formula, symmetry, theory, polaron-renormalised hole mass [m0]
ScSbSe3S, No. 2, ML-r2SCAN+rVV10 and r2SCAN, 1.06
W26S53, No. 6, ML-DFT-r2SCAN, 0.88
BaAg2PuS4, No. 23, ML-DFT-r2SCAN, 0.68
Ca2SO, I-4, ML-r2SCAN+rVV10 and r2SCAN, 4.4
Cu2MgRhS4, No. 31, ML-DFT-r2SCAN, 1.57
ThS3, No. 11, ML-r2SCAN+rVV10 and r2SCAN, 2.14
CsDyS2, R-3m, ML-r2SCAN+rVV10 and r2SCAN, 1.44
CdInAlTeSe3, P1, ML-r2SCAN+rVV10 and r2SCAN, 0.66
rubidium monoxide (Rb2O), No. 166, ML-r2SCAN+rVV10 and r2SCAN, 13.8
Pr2ZrS5, No. 62, ML-DFT-r2SCAN, 0.64
BeCdS2, No. 156, ML-DFT-r2SCAN, 1.13
CuInSn3S8, No. 160, ML-r2SCAN+rVV10 and r2SCAN, 2.12
β-NaFeO2-type magnesium tin nitride, -, ML-DFT-r2SCAN, 2.08
caesium oxide (Cs2O), No. 166, ML-r2SCAN+rVV10 and r2SCAN, 6.9
Zn3Al2Se6, No. 146, ML-DFT-r2SCAN, 1.72
germanium disulfide (GeS2), No. 4, ML-r2SCAN+rVV10 and r2SCAN, 2.32
Zn2GeC4S10, No. 198, ML-DFT-r2SCAN, 5.1
ordered SrZr0.5Ti0.5SnO5, No. 2, ML-DFT-r2SCAN, 9.7
Zn2SiO4, Fd-3m, ML-DFT-r2SCAN, 4.5
Li2ZnSnSeS3, Cm, ML-DFT-r2SCAN, 1.13
silver orthosilicate (Ag4SiO4), No. 86, ML-DFT-r2SCAN, 1.89
LuP2S6, No. 43, ML-r2SCAN+rVV10 and r2SCAN, 4.3
cesium telluride (Cs2Te), No. 166, ML-r2SCAN+rVV10 and r2SCAN, 4.1
Ba3Rh(CN)3, No. 176, ML-DFT-r2SCAN, 3.47